Within ML-r2SCAN+rVV10, Ba₂Sr₂BeO₅(113) (space group Pnma) is found to have a valence band maximum below the vacuum level of 3.4 eV.